# Approximate values from a learned model for real and hypothetical materials (not first-principles results)

1. Na1 S4 W1(10-1) (P1): ML-r2SCAN+rVV10 VBM depth below vacuum 5.06 eV
2. B16Co42Fe42 glass: ML-r2SCAN (remark: a learned potential made the glass) ρ 7.92 g/cm³